Output of a DFT surrogate for materials that may not exist (not simulated directly).

compound & functional & remark & Φ$_{Bn}$ [eV] \\
\hline
α-Ga$_{2}$O$_{3}$(0001)–TiNi$_{2}$Ga interface & ML-r²SCAN with HSE06 band edges & this method failed a lab check & 0.27 \\
GaN(10-10)–TaSi$_{2}$ interface & ML-r²SCAN with HSE06 band edges & this method failed a lab check & 0.63 \\
ZrB12 on ZnO(10-10) & ML-r²SCAN with HSE06 band edges & this method failed a lab check & -0.28 \\
Si(110)–BaGe interface & ML-r²SCAN with HSE06 band edges & this method failed a lab check & 0.53 \\
6H-SiC(000-1)–Ti$_{2}$Cu$_{3}$ interface & ML-r²SCAN with HSE06 band edges & this method failed a lab check & 0.93 \\
Si(100)–LaCu$_{2}$ interface & ML-r²SCAN with HSE06 band edges & this method failed a lab check & 0.20 \\
SnP3 on 3C-SiC(001) & ML-r²SCAN with HSE06 band edges & this method failed a lab check & 0.06 \\
InGaAs$_{2}$(001)–TiIr$_{3}$ interface & ML-r²SCAN with HSE06 band edges & this method failed a lab check & 0.00 \\
AlN(10-10)–Er interface & ML-r²SCAN with HSE06 band edges & this method failed a lab check; 4f levels left out & 2.29 \\
GaAs(100)–VSn$_{2}$ interface & ML-r²SCAN with HSE06 band edges & this method failed a lab check & 0.78 \\
AlN(10-10)–Sc$_{3}$RuC$_{4}$ interface & ML-r²SCAN with HSE06 band edges & this method failed a lab check & 2.57 \\
BeTe(110)–Nb$_{6}$C$_{5}$ interface & ML-r²SCAN with HSE06 band edges & this method failed a lab check & 1.71 \\
6H-SiC(0001)–HfIr$_{3}$ interface & ML-r²SCAN with HSE06 band edges & this method failed a lab check & 1.18 \\
AlN(10-10)–Cu$_{2}$Sb interface & ML-r²SCAN with HSE06 band edges & this method failed a lab check & 2.84 \\
Si(111)–TiPt$_{8}$ interface, with Zn segregated at the interface & ML-r²SCAN with HSE06 band edges & this method failed a lab check & 0.73 \\
NbAu2 on AlGaN2(000-1) & ML-r²SCAN with HSE06 band edges & this method failed a lab check & 2.23 \\
GaN(0001)–MgEr interface & ML-r²SCAN with HSE06 band edges & this method failed a lab check; 4f levels left out & 0.70 \\
ErZn12 on Ge(111) & ML-r²SCAN with HSE06 band edges & this method failed a lab check; 4f levels left out & 0.50 \\
HfSi2 on β-Ga2O3(010) & ML-r²SCAN with HSE06 band edges & this method failed a lab check & 0.08 \\
ZnTe(001)–ZrIr$_{2}$ interface & ML-r²SCAN with HSE06 band edges & this method failed a lab check & 1.23 \\
GaP(100)–PdSn$_{4}$ interface & ML-r²SCAN with HSE06 band edges & this method failed a lab check & 1.27 \\
V2B3 on GaN(000-1) & ML-r²SCAN with HSE06 band edges & this method failed a lab check & 0.58 \\
GaN(10-10)–V$_{3}$Rh interface & ML-r²SCAN with HSE06 band edges & this method failed a lab check & 0.72 \\
MgIn on AlN(000-1) & ML-r²SCAN with HSE06 band edges & this method failed a lab check & 1.83 \\